Output of a DFT surrogate (not simulated directly):

Q: What does ML-r2SCAN give for rhombohedral Hf$_6$ZnInFe$_4$Rh$_4$ (#148)?
A: The spin polarisation P(E$_F$) is -10 %.

Q: What does ML-r2SCAN give for rhombohedral Mg$_6$WO$_{12}$ (#148)?
A: The hole effective mass along the c axis is 6 m0.

Q: What does ML-r2SCAN+rVV10 give for a film of SrAg$_5$(0001) on Cu$_3$Ge(100), coincidence cell 4?
A: The contact potential is -0.9 eV.

Task: estimate the ML-r2SCAN+rVV10 shifted to the HSE06 gap result for tetragonal K$_2$ZnGeSe$_4$ (#121).
Answer: refractive index perpendicular to the c axis at 589 nm 2.4